Surrogate-model predictions

When the S_C–S_C center in 4H-silicon carbide is calculated with ML-HSE06 hybrid DFT (remark: shallow levels aren't counted), the (2+/4+) charge transition level above the VBM is 1.51 eV.

When the Mo_Ga–Fe_Ga center in β-gallium oxide (space group C2/m, no. 12) is calculated with ML-predicted HSE06 hybrid DFT (remark: shallow levels aren't counted), the (+/2+) charge transition level above the VBM is 2.14 eV.